{"compound": "Mo2W3Ni5Ba10O30", "space_group": "#87", "method": "ML-r²SCAN", "hole eff. mass [m_e]": 3.7}
{"compound": "K2RbCsOCl2", "space_group": "#107", "method": "ML-r²SCAN+rVV10", "hole eff. mass [m_e]": 1.70}
{"compound": "C17H14O3", "space_group": "#36", "method": "ML-r²SCAN+rVV10", "hole eff. mass [m_e]": 8.7}
{"compound": "AlPS2Br6", "space_group": "#11", "method": "ML-r²SCAN+rVV10", "hole eff. mass [m_e]": 4.2}
{"compound": "LuLaS3", "space_group": "#148", "method": "ML-r²SCAN", "hole eff. mass [m_e]": 1.25}
{"compound": "AlScAc2O6", "space_group": "#148", "method": "ML-r²SCAN", "hole eff. mass [m_e]": 1.77}
{"compound": "Al22Zn7O40", "space_group": "#1", "method": "ML-r²SCAN", "hole eff. mass [m_e]": 5.8}
{"compound": "TaK2O3F", "space_group": "#107", "method": "ML-r²SCAN", "hole eff. mass [m_e]": 1.62}